Machine-learning estimates, not calculations

According to ML-r2SCAN+rVV10, hexagonal LaSeF(0001)/hexagonal BN(0001) has an interfacial work of separation of 0.25 J/m^2.